crystal & space group & system & theory & remark & result \\
\hline
Sr3Cu3Si2 & Cmcm & - & ML-r²SCAN & - & predicted energy gap 0.00 eV \\
In2GaP3 & P3m1 & - & ML-r2SCANh & - & predicted energy gap 1.49 eV \\
BiLaCdTe3 & Pnma & (101) surface & an ML model of the study of adsorption in HSE06 (starting from r2SCAN+rVV10's structures) & - & ΔE_O* (HSE06) 0.16 eV \\
hafnium tetraboride & No. 127 & B vacancy migration, path: the easiest & ML-r2SCAN on a learned potential's paths & - & migration barrier 0.80 eV \\
amorphous Si54S46 & - & - & ML-r2SCAN+D3 & a learned potential made the glass & formation energy per atom -0.39 eV atom⁻¹ \\
Tl$_2$BiCoS$_4$ & No. 166 & - & ML-HSE06, on the structure from r2SCAN & - & high-frequency dielectric constant (HSE06) 11.8 \\
CuHg$_2$AlSe$_4$ & No. 121 & Cu on the Hg site & ML-DD-RSH-CAM & further charges may be stable & E(0/-) - E$_{VBM}$ 0.72 eV \\
NaLiMgH$_4$ & No. 1 & - & ML-r²SCAN & - & hole mass 1.52 m₀ \\
Ti(11-20)–1L-HfSe$_2$ interface & - & - & ML-r2SCAN+rVV10 with HSE06 band edges & this method failed a lab check & Schottky barrier height for electrons 0.40 eV \\
(011)-oriented HfRhPdAu surface & No. 47 & - & ML-r²SCAN & - & surface formation energy 1.99 J/m^2 \\
potassium heptafluoroniobate & No. 14 & - & ML-r²SCAN & - & modulus of rigidity 12.7 GPa \\
amorphous Zn42Ge32Mg14Ga12 oxide & - & - & ML-r2SCAN+rVV10 & a learned potential made the glass & material density 4.80 g/cm3 \\
Y2ScP2 & P4/mbm & (110) surface & ML-r²SCAN & - & surface formation energy 1.28 J/m^2 \\
(0001)-oriented strontium disilicide surface & No. 194 & - & ML-r²SCAN & - & work function 3.26 eV \\
Tl$_2$Ag$_2$ThSe$_4$ & No. 12 & - & ML-r²SCAN & - & κ$_L$ (avg., isotopically pure, 300 K, r2SCAN-BTE) 0.44 W/mK \\
Ba$_2$SnO$_4$(001) [I4/mmm] on a ZnSnSb$_2$(100) [I-42d] substrate & - & - & ML-r2SCAN+rVV10 & this method failed a lab check & work of interfacial separation 0.50 J/m^2 \\
(0001)-oriented U$_2$AlN$_2$ surface & No. 164 & - & ML-r²SCAN & - & work function 3.59 eV \\
amorphous As43Te57 & - & - & ML-HSE06 & a learned potential made the glass & predicted E$_g$ excluding tail states 1.31 eV \\
interface between VPd$_3$ and CdTe(001) & - & - & ML-r²SCAN & - & interface energy per unit area 0.51 J/m^2 \\
a-GeSbTeSe (atomic ratio Ge:Sb:Te:Se = 13:8:13:66) & - & - & ML-r2SCAN with HSE06's shift & a learned potential made the glass; this method failed a lab check & predicted Tauc-plot optical bandgap 1.29 eV \\
ScZr$_6$Zn$_4$ & No. 187 & - & ML-r²SCAN & - & plasma energy ħω_p 2.21 eV \\
film of MoTe$_2$(0001) [P6$_3$/mmc] on LiZnP(110) [F-43m], fit 2 & - & - & ML-r2SCAN+rVV10 with HSE06 band edges & - & E$_v$(MoTe$_2$) - E$_v$(LiZnP) -0.52 eV \\
Hf on 4H-SiC(000-1) & - & - & ML-r2SCAN with HSE06 band edges & this method failed a lab check & Schottky barrier height for electrons 0.74 eV \\
Ba$_3$In & No. 176 & - & ML-r²SCAN & - & predicted energy gap 0.00 eV \\